Predictions of a model fitted to DFT.

ML-HSE06 with spin–orbit coupling run on Al0.375In0.625Sb/In0.875Al0.125As0.5625Sb0.4375 heterojunction on a (110) Al0.6875Ga0.3125Sb substrate (remark: this method failed a lab check) finished: ΔE_c (In0.875Al0.125As0.5625Sb0.4375 relative to In0.625Al0.375Sb) = -0.76 eV
ML-r2SCAN with HSE06 band edges run on Nb3Ge/BP(110) metal-semiconductor junction (remark: this method failed a lab check) finished: n-SBH = 1.23 eV
ML-r2SCAN+rVV10 with HSE06 band edges run on Sn(100)/Ta3N5(110) finished: n-SBH = 0.25 eV
ML-HSE06 with spin–orbit coupling run on AlSb0.9375As0.0625/AlSb0.8125As0.1875 heterojunction on a (001) InAs substrate (remark: this method failed a lab check) finished: ΔE_c (AlAs0.1875Sb0.8125 relative to AlAs0.0625Sb0.9375) = -0.07 eV